Surrogate-model predictions

With ML-predicted r2SCAN+rVV10, we obtain for I4/m Nb5Se4(110) on Pm-3m RuAl(110) a work of separation of 2.07 J/m².

Calculations on TlBr(110) on top of tetragonal PbTiO3(100) with ML-predicted r2SCAN+rVV10 yield a work of separation of 0.68 J/m².

With ML-predicted r2SCAN+rVV10, we obtain for TaN(11-20) [P-6m2] on top of AlF3(10-11) (remark: this method failed a lab check: work of separation) a work of separation of 1.58 J/m².

With ML-predicted r2SCAN+rVV10, we obtain for R-3m Bi(01-12) on P63/mmc Hf(10-10) a work of separation of 2.54 J/m².

With ML-predicted r2SCAN+rVV10, we obtain for RbLuS2(10-11) on top of As2Te3(001) a work of separation of 0.36 J/m².

Calculations on CoSn2(101) on top of NiSi2(111) with ML-predicted r2SCAN+rVV10 yield a work of separation of 1.73 J/m².

Calculations on P-6m2 ZrTe(11-20) on I4/mcm Zr2Si(001) with ML-predicted r2SCAN+rVV10 yield a work of separation of 2.24 J/m².

Calculations on ZrRu(100) on top of Cu2ZnGeS4(001) with ML-predicted r2SCAN+rVV10 (remark: this method failed a lab check: work of separation) yield a work of separation of 3.01 J/m².

With ML-predicted r2SCAN+rVV10, we obtain for CaAg(001) on top of MoP2(010) a work of separation of 1.88 J/m².

Calculations on ZrTe2(0001) on top of LiPb(01-12) with ML-predicted r2SCAN+rVV10 yield a work of separation of 0.61 J/m².

Calculations on YRh2(110) on top of SnF3(110) with ML-predicted r2SCAN+rVV10 (remark: this method failed a lab check: work of separation) yield a work of separation of 2.97 J/m².

Calculations on hexagonal YSi2(11-20) on top of Ni3N(11-21) with ML-predicted r2SCAN+rVV10 yield a work of separation of 3.33 J/m².